Compound; Symmetry; System; Functional; Remark; Result
(109) U₂Cr₂Au₅Sn₄ surface; I4/mmm, no. 139; -; ML-RPBE; -; RPBE adsorption energy of NH₃ -0.8 eV
Fd-3m Ge(110) on R-3c LaAlO3(11-20); -; -; ML-r2SCAN+rVV10 with HSE06 band edges; -; VBO (Ge − LaAlO₃) 4.3 eV
InGaZnO₄(11-20) covered by SiO₂(100) (I-42d); -; -; ML-r2SCAN+rVV10; this method failed a lab check; work of interfacial separation 2.1 J/m2
Si₀.₅₅B₀.₂₃Li₀.₁₅Al₀.₀₇O₁.₆₂₅ glass; -; -; ML-r2SCAN+rVV10; a learned potential made the glass; mass density ρ_m 2.2 g cm⁻³
NiZrF₆; Cmme, no. 67; interstitial F; ML-HSE06; further charges may be stable; ε(0/+) − E_v 0.8 eV
RbGe3As3; Pnma; -; ML-HSEsol; -; total (electronic + ionic) dielectric constant 12
Cs₆LiSiAgTe₉S₃; Cc, no. 9; -; ML-G0W0 with spin-orbit coupling; -; predicted bandgap energy 2.2 eV
Hf₀.₄₂Zr₀.₃₂Al₀.₁₄Ta₀.₁₂O₁.₉₉ glass; -; -; ML-r2SCAN+rVV10; a learned potential made the glass; mass density ρ_m 7.3 g cm⁻³
amorphous 87.6SiO2-9Sc2O3-3.4La2O3 (mol%); -; -; an ML model of a learned potential; -; ρ_mass 2.6 g cm⁻³
Pd2Hg; P-3m1; -; ML-r²SCAN; -; formation energy -0.1 eV atom⁻¹
amorphous Ni42Ti38Si20 oxide; -; -; ML-r2SCAN with HSE06's shift; "a learned potential made the glass; this method failed a lab check"; predicted optical band gap (Tauc) 4.1 eV
BaLa₅AlZnO₂; P4/mmm, no. 123; -; ML-PBEsol; -; B_0 61 GPa